Surrogate-model predictions

calcium(111)/bismuth oxychloride (001)
functional: estimated r2SCAN+rVV10
remark: this method failed a lab check: a work of adhesion's change between two substrates
interfacial cleavage energy: 0.82 J m-2

orthorhombic BaPdS2(010)/cubic calcium oxide (100)
functional: estimated r2SCAN+rVV10
work of separation (WoS): 0.66 J m-2

P63/mmc Re(10-10) on P4/mmm K2PdCl4(100)
functional: estimated r2SCAN+rVV10
remark: this method failed a lab check: work of separation
work of separation (WoS): 0.56 J m-2

D03 triiron silicide (110)/hexagonal molybdenum mononitride (10-11)
functional: estimated r2SCAN+rVV10
work of separation (WoS): 3.61 J m-2